Task: estimate the ML-r2SCAN+rVV10 shifted to the HSE06 gap result for AuGaBr3Cl [P1].
Answer: refractive index in the long-wavelength limit 1.9